Output of a DFT surrogate for materials that may not exist (not simulated directly).

Q: What does ML-r²SCAN give for the (010) surface plane of AlGa2Ho4Si2 (space group Cmcm)?
A: The vacuum work function is 3.02 eV.

Task: estimate the ML-r2SCAN+rVV10 result for DyMgSbO (space group P4/nmm).
Answer: isotropic average of the lattice thermal conductivity tensor at 300 K without isotopic disorder (phonon Boltzmann equation, r2SCAN meta-GGA) 4.1 W m-1 K-1

Q: What does ML-r2SCAN+rVV10 give for Rb2ZnF4 (space group I4/mmm)?
A: The bulk elastic modulus is 51.1 GPa.

Q: What does ML-r²SCAN give for At4MgRb2 (space group I4/mmm)?
A: The isotropic average of the lattice thermal conductivity tensor at 300 K without isotopic disorder (phonon Boltzmann equation, r2SCAN meta-GGA) is 0.45 W m-1 K-1.

Q: What does an ML model of the study of a defect (r2SCAN, against HSE06's band edges) give for a phosphorus atom occupying a selenium lattice site in ordered Ga2CSe0.5S0.5 (space group I-4) (remark: further charges may be stable)?
A: The formation energy of the defect with the Fermi level at mid-gap, under growth conditions that favour it is 0.56 eV.

Q: What does ML-r2SCAN with HSE06 band edges give for an YNi/Cd2SeTe (001) Schottky contact (remark: this method failed a lab check)?
A: The electron injection barrier is -0.26 eV.

Q: What does ML-r2SCAN+rVV10 give for a Pt (001) coating on B-terminated Mo2B (001) (remark: this method failed a lab check)?
A: The ideal work of separation is 4.87 J/m2.

Q: What does ML-r²SCAN give for the (100) surface of YAsS3 (space group Pnma)?
A: The E_vac − E_VBM is 5.79 eV.

Task: estimate the ML-r²SCAN result for Hf3NiSb2Ti3 (space group P-62m).
Answer: Drude plasma frequency 2.42 eV

Q: What does ML-r2SCAN+rVV10 with HSE06 band edges give for BiOBr monolayer on an AuIn2 (111) electrode (remark: this method failed a lab check)?
A: The electron injection barrier is -0.41 eV.

Q: What does ML-r²SCAN give for amorphous Au76Bi10Si14 (at.%) (remark: a learned potential made the glass)?
A: The density (d) is 13.23 g/cc.

Task: estimate the ML-r2SCAN+U+rVV10 result for Cl12FeGa2K3 (space group C2/c).
Answer: heat of formation -1.61 eV per atom